All values below are estimates from a machine-learned model of what the named method would give, not calculations or measurements. Some random noise has been added.

The entry for an interstitial B atom added to a monovacancy with one Sb substituted in its first shell in diamond cubic elemental silicon records the surrogate HSE interstitial detachment energy (cost of moving the added interstitial far from the cluster, all species neutral) as 6.41 eV.
Result for an O vacancy complexed with Mn substituting for Zr in zircon (ZrSiO4), surrogate HSE level, binding energy Eb for neutral pair from neutral constituents (positive if bound): 3.97 eV.
Based on surrogate r²SCAN, the segregation energy (best interface site versus semiconductor bulk, negative values favour pile-up) for a substitutional Ga atom at the plane of contact between ScRu and Si(001) (remark: an idealized interface) is estimated at -1.0 eV.
For a single Be atom replacing Si at the junction of Eu and Si(001) (remark: an idealized interface), surrogate r²SCAN gives the best-site segregation energy as -2.45 eV.
The binding energy of the complex for neutral defects (positive if bound) that surrogate HSE assigns to the (Cd_Si + V_C) complex in 4H-SiC (P63mc) is 4.6 eV.
Using surrogate HSE, we find that the binding energy E$_{b}$ (energy cost of separating the pair) for neutral pair from neutral constituents for interstitial Cl next to interstitial Cr in diamond-cubic Ge (Fd-3m) is 0.4 eV.
With surrogate HSE, the E_bind (neutral defects, positive if bound) for Re at the Si position next to C in an interstitial position in zinc-blende Si0.5Ge0.5 (F-43m, #216, an ordered alloy) is 2.2 eV.
Estimated work of separation for Cr(110) on rutile-structured GeO2(110) with 1.4e15 F atoms per square centimetre trapped beneath the film (remark: this method failed a lab check: a work of adhesion's change between two substrates) (surrogate r2SCAN+rVV10): about 0.4 J/m².
We consider Ga on Si's site next to interstitial Ni in 3C-SiC (F-43m), for which the surrogate HSE binding energy (positive if they attract) (between neutral defects) is about 2.1 eV.
The table lists the surrogate r²SCAN work of adhesion (energy per area to part the interface into relaxed surfaces, leaving the impurity where the energy is lower) for Cu3Au(111) on CaF2(111) with 1/4 ML of Ti between them (remark: not checked against measurements) as about 0.9 J/m².
Surrogate HSE puts the association energy (neutral defects, energy released on pairing) for a S$_{\mathrm{Si}}$-Se$_{\mathrm{Si}}$ pair in diamond cubic Si at 2.0 eV.
